Output of a DFT surrogate for materials that may not exist (not first-principles results)

Q: What does ML-r2SCAN+rVV10 with HSE06 band edges give for the Hf-terminated SrHfO3(101) (orthorhombic perovskite structure)/Co(0001) interface?
A: The Schottky barrier Φ_n is 2.73 eV.

Q: What does ML-DFT (r2SCAN) give for the (101) surface plane of orthorhombic Al2 O5 Ru1 in Pnnm?
A: The E_surf is 1.27 J/m2.

Q: What does ML-DFT (r2SCAN) give for La3Ni4Si4 in I-43m?
A: The G-modulus is 54 GPa.

Task: estimate the ML-DD-RSH-CAM result for fluorine on the selenium site (F_{Se}) in monoclinic bismuth triselenide (Bi2Se3) in P21/c (remark: further charges may be stable).
Answer: (+1/0) defect level above the top of the valence band 1.28 eV

Q: What does ML-DFT (PBEsol) give for triclinic Ni7 Si8 Tb1 in P-1?
A: The G-modulus is 84 GPa.

Task: estimate the ML-DFT (r2SCAN) result for orthorhombic Ag1 In1 S1 Se1 in I212121.
Answer: static dielectric constant κ 10.6

Q: What does ML-HSE06 + SOC give for the interface of In0.25Al0.75As0.125P0.875 with ZnCdS (18.75% Zn) on a (001) GaP substrate (remark: this method failed a lab check)?
A: The barrier height for electrons going from In0.25Al0.75As0.125P0.875 to Zn0.1875Cd0.8125S is -0.40 eV.

Task: estimate the ML-DFT (r2SCAN) result for tetragonal Ca1 Ge2 Ru2 in I4/mmm (remark: without LO-TO splitting).
Answer: maximum zone-center phonon frequency (no LO-TO splitting) 289 cm⁻¹

Q: What does ML-r2SCAN+U+rVV10 give for monoclinic Ni(PO3)2·2H2O in P21/c?
A: The m_h* is 9.2 mₑ.

Q: What does ML-hybrid DFT (HSE06) give for monoclinic Ca1 Dy14 S18 Se6 Zr1 in P2 (remark: 4f levels left out)?
A: The predicted E_g is 2.11 eV.

Task: estimate the ML-r2SCAN+rVV10 result for the (100) surface of Nd10Bi5O11 in I4/m.
Answer: workfunction 3.13 eV

Task: estimate the ML-r2SCAN+rVV10 result for rhombohedral Sr3P2O8(01-12) on top of monoclinic LaTaO4(001) (remark: this method failed a lab check).
Answer: work of separation per unit area 1.19 J/m2

Task: estimate the ML-DFT (r2SCAN) result for amorphous Ag4Se83Bi13 (remark: a learned potential made the glass).
Answer: ε_s 16.6

Q: What does ML-r2SCAN+U give for the (102) surface plane of monoclinic Au2 F8 Pd1 in P21/c (from the bulk band edges)?
A: The VBM depth below vacuum is 8.73 eV.

Task: estimate the ML-DFT (r2SCAN) result for Ba and Sc on each other's sites in Ba3Sc4O9 in R3 (charge: 0).
Answer: swap energy ΔE_swap for two nearby atoms 3.20 eV

Task: estimate the ML-r2SCAN on a learned potential's paths result for oxygen vacancy diffusion in monoclinic C12H18BaN8O10 in C2 (ion charge: -2, path: the easiest).
Answer: migration barrier 1.05 eV